Rough figures, taken from calculations and perturbed at random

Formula, Space group, System, Functional, Remark, Result
α-aluminum(III) oxide, -, La-Si pair (La_Al–Si_Al), approximate HSE06 hybrid DFT, some electrons of La_Al–Si_Al(-3) may be the host's own; some electrons of Si_Al(-3) may be the host's own, "complex binding energy ((La_Al-Si_Al)^-3 from La_Al^0 + Si_Al^-3, isolated defects minus complex) 1.59 eV"
rutile SnO2, P42/mnm, Zn on Sn's site next to Zn on Sn's site, approximate HSE06 hybrid DFT, -, "complex binding energy ((Zn_Sn-Zn_Sn)^-3 from Zn_Sn^-2 + Zn_Sn^-1, isolated defects minus complex) 0.31 eV"
C-type yttrium sesquioxide, -, Ge-vacancy pair (Ge_Y–V_O), approximate HSE06 hybrid DFT, -, "complex binding energy (Fermi level at the host's own trapped hole's level, isolated defects minus complex) 0.52 eV"
β-Ga2O3, C2/m, vacancy of O next to a vacancy of O, approximate HSE06 hybrid DFT, -, "complex binding energy (Fermi level in the middle of the gap, isolated defects minus complex) -0.95 eV"